Surrogate-model predictions for known or invented materials (not simulated directly)

Crystal  Theory  Remark  Result
SrTiO3/LaAlxSc1−xO3 (x = 0.5) interface (substrate: CaHfO3(001))  an ML model of a dielectric-dependent hybrid with spin–orbit coupling  this method failed a lab check  ΔEc (LaAl0.5Sc0.5O3 relative to SrTiO3) 2.60 eV
KTa0.5Nb0.5O3/LaAl0.25Ga0.75O3 on Ca0.5Pb0.5HfO3(001)  an ML model of a dielectric-dependent hybrid with spin–orbit coupling  this method failed a lab check  ΔEc (LaAl0.25Ga0.75O3 relative to KTa0.5Nb0.5O3) 2.23 eV
LaScO3/SrxPb1−xSnO3 (x = 0.5) interface (substrate: Ba0.5Pb0.5HfO3(001))  an ML model of a dielectric-dependent hybrid with spin–orbit coupling  this method failed a lab check  ΔEc (Sr0.5Pb0.5SnO3 relative to LaScO3) -2.59 eV
K0.5Na0.5SbO3/PbTiO3 on K0.5Na0.5TaO3(001)  an ML model of a dielectric-dependent hybrid with spin–orbit coupling  this method failed a lab check  ΔEc (PbTiO3 relative to K0.5Na0.5SbO3) 1.98 eV
β-AlInxGa1−xO3 (x = 0.25)/β-Al1.25In0.25Ga0.5O3 interface (substrate: β-Al0.25In0.5Ga1.25O3(010))  an ML model of a dielectric-dependent hybrid with spin–orbit coupling  this method failed a lab check  ΔEc (β-Al1.25In0.25Ga0.5O3 relative to β-AlIn0.25Ga0.75O3) 0.11 eV
β-Al0.25In0.25Ga1.5O3/β-AlGaO3 interface (substrate: β-Al1.5In0.5O3(−201))  an ML model of a dielectric-dependent hybrid with spin–orbit coupling  this method failed a lab check  ΔEc (β-AlGaO3 relative to β-Al0.25In0.25Ga1.5O3) 0.69 eV
BiAlxLu1−xO3 (x = 0.75)/SrZrO3 interface (substrate: YInO3(001))  an ML model of a dielectric-dependent hybrid with spin–orbit coupling  this method failed a lab check  ΔEc (SrZrO3 relative to BiAl0.75Lu0.25O3) 1.85 eV
NaTaxSb1−xO3 (x = 0.25)/BiGaO3 interface (substrate: CaHfO3(001))  an ML model of a dielectric-dependent hybrid with spin–orbit coupling  this method failed a lab check  ΔEc (BiGaO3 relative to NaTa0.25Sb0.75O3) 0.81 eV
SrSnxTi1−xO3 (x = 0.25)/SrTiO3 interface (substrate: BaTiO3(001))  an ML model of a dielectric-dependent hybrid with spin–orbit coupling  this method failed a lab check  ΔEc (SrTiO3 relative to SrSn0.25Ti0.75O3) -0.06 eV
β-Al1.5In0.25Ga0.25O3/β-AlGaO3 on β-Al0.75Ga1.25O3(010)  an ML model of a dielectric-dependent hybrid with spin–orbit coupling  this method failed a lab check  ΔEc (β-AlGaO3 relative to β-Al1.5In0.25Ga0.25O3) 0.17 eV
PbSnO3/KTaO3 interface (substrate: BaSnO3(001))  an ML model of a dielectric-dependent hybrid with spin–orbit coupling  this method failed a lab check  ΔEc (KTaO3 relative to PbSnO3) 0.16 eV
β-Al1.25In0.5Ga0.25O3/β-Al0.5In0.5GaO3 on β-Al0.25In0.5Ga1.25O3(−201)  an ML model of a dielectric-dependent hybrid with spin–orbit coupling  this method failed a lab check  ΔEc (β-Al0.5In0.5GaO3 relative to β-Al1.25In0.5Ga0.25O3) -0.47 eV
AgNbO3/SrTiO3 interface (substrate: Ba0.5Ca0.5TiO3(001))  an ML model of a dielectric-dependent hybrid with spin–orbit coupling  this method failed a lab check  ΔEc (SrTiO3 relative to AgNbO3) 0.67 eV
LaAlO3/NaxAg1−xTaO3 (x = 0.5) interface (substrate: SrGeO3(001))  an ML model of a dielectric-dependent hybrid with spin–orbit coupling  this method failed a lab check  ΔEc (Na0.5Ag0.5TaO3 relative to LaAlO3) -1.62 eV
β-Al1.25In0.25Ga0.5O3/β-(AlxGa1−x)2O3 (x = 0.75) interface (substrate: β-Al1.25Ga0.75O3(010))  an ML model of a dielectric-dependent hybrid with spin–orbit coupling  this method failed a lab check  ΔEc (β-Al1.5Ga0.5O3 relative to β-Al1.25In0.25Ga0.5O3) 0.87 eV
β-(AlxGa1−x)2O3 (x = 0.375)/β-(AlxIn1−x)2O3 (x = 0.75) interface (substrate: β-Ga2O3(−201))  an ML model of a dielectric-dependent hybrid with spin–orbit coupling  this method failed a lab check  ΔEc (β-Al1.5In0.5O3 relative to β-Al0.75Ga1.25O3) 0.43 eV